Sr2Pd3ZnGe4 (P-4m2) by ML-r²SCAN => longitudinal sound velocity v_L 4.3 km/s
Mn2Fe2Sn4O13 (P21/m) by ML-r²SCAN+U => longitudinal sound velocity v_L 6.6 km/s
CsPrTe4 (P4/nbm) by ML-r²SCAN+rVV10 => longitudinal sound velocity v_L 3.0 km/s
Ca9In3O2 (C2/m) by ML-r²SCAN => longitudinal sound velocity v_L 4.7 km/s
ZrTiIr2Sn2 (Pm) by ML-r²SCAN => longitudinal sound velocity v_L 4.8 km/s
Ti2NbMoGe2 (Immm) by ML-r²SCAN => longitudinal sound velocity v_L 6.0 km/s
Fr9Na3Ca8Sb4S24 (P-1) by ML-r²SCAN+rVV10 => longitudinal sound velocity v_L 3.4 km/s
La3Y2Al2 (C2/m) by ML-r²SCAN => longitudinal sound velocity v_L 3.8 km/s
SrY2PdO6 (P2_1/c) by ML-r²SCAN => longitudinal sound velocity v_L 6.0 km/s
Y15Ga20Pt24Au5 (Cc) by ML-r²SCAN => longitudinal sound velocity v_L 4.2 km/s
FrTi2O2(MnO3) (Cmcm) by ML-r²SCAN+U => longitudinal sound velocity v_L 4.7 km/s
Ta2CoNi6 (C2/m) by ML-r²SCAN => longitudinal sound velocity v_L 5.5 km/s